Estimated by a model fitted to DFT

4H-SiC, complex of N replacing C and Al replacing C by estimated DFT-HSE06 → E_bind (positive means attraction) for E_F = E_v + E_g/2 0.74 eV
hexagonal BN, Yᵢ migration, q = +1 by ML-estimated DFT-r2SCAN → migration barrier 0.37 eV